CaIn<sub>2</sub> (Cmmm) by ML-DFT-r2SCAN → Poisson's ratio σ 0.24
C<sub>5</sub>NiIr<sub>4</sub> (P4/mmm) by ML-DFT-r2SCAN → Poisson's ratio σ 0.28
HfPt<sub>2</sub>Zn<sub>3</sub> (P6/mmm) by ML-DFT-r2SCAN → Poisson's ratio σ 0.33
Bi<sub>6</sub>RhTe<sub>3</sub>S<sub>2</sub> (C2/m) by ML-DFT-r2SCAN → Poisson's ratio σ 0.35